# Approximate values from a learned model for possibly hypothetical materials

When the cubic BaNbO3(110)/Co2Ge(100) [Pnma] interface is calculated with ML-r2SCAN+rVV10, the ΔΦ (BaNbO3 relative to Co2Ge) is -1.22 eV. We ran ML-r2SCAN+rVV10 on Pnma Pt2Ge3(100) on Pnma Cr3C2(001) and found that its ΔΦ (Pt2Ge3 relative to Cr3C2) is -0.09 eV. When the bcc Na(100)/rhombohedral Ni3C(10-14) interface is calculated with ML-r2SCAN+rVV10, the ΔΦ (Na relative to Ni3C) is -1.84 eV. When the orthorhombic Ni3B(010)/cubic MgAg(110) interface, lattice match 3 is calculated with ML-r2SCAN+rVV10, the ΔΦ (Ni3B relative to MgAg) is 0.63 eV. We ran ML-r2SCAN+rVV10 on the CsCl-type NdZn(110)/cubic RuAl(100) interface and found that its ΔΦ (NdZn relative to RuAl) is -1.06 eV. When the MAX-phase Ti2AlN(0001)/fcc Au(100) interface, lattice match 2 is calculated with ML-r2SCAN+rVV10, the ΔΦ (Ti2AlN relative to Au) is -0.23 eV. When Fd-3m LiZn(100) on I4/mmm Fe3Ga(001) is calculated with ML-r2SCAN+rVV10, the ΔΦ (LiZn relative to Fe3Ga) is -1.01 eV. We ran ML-r2SCAN+rVV10 on P63/mmc Co(10-10) on Fm-3m DyH2(111) and found that its ΔΦ (Co relative to DyH2) is 1.90 eV. We ran ML-r2SCAN+rVV10 on the body-centered tetragonal In(101)/NiAs-type RhTe(10-10) interface and found that its ΔΦ (In relative to RhTe) is -0.85 eV. We ran ML-r2SCAN+rVV10 on the hexagonal VP(10-10)/cubic PtAl(100) interface and found that its ΔΦ (VP relative to PtAl) is 0.31 eV. We ran ML-r2SCAN+rVV10 on the WC-type ZrTe(10-11)/tetragonal TiAl3(112) interface and found that its ΔΦ (ZrTe relative to TiAl3) is -0.91 eV. When the fcc Ni(110)/tetragonal Fe2B(101) interface is calculated with ML-r2SCAN+rVV10, the ΔΦ (Ni relative to Fe2B) is 0.16 eV.